Machine-learning estimates, not calculations

## Pnma Pt3Ge2(100)/I-42m Cu2CdSiTe4(110) interface
ML-predicted r²SCAN+rVV10 results
remark: this method failed a lab check: work of separation
work of separation W_sep: 1.67 J/m²

## P4/mbm Hf3Si2(100) on Immm Nb3B4(001)
ML-predicted r²SCAN+rVV10 results
work of separation W_sep: 4.26 J/m²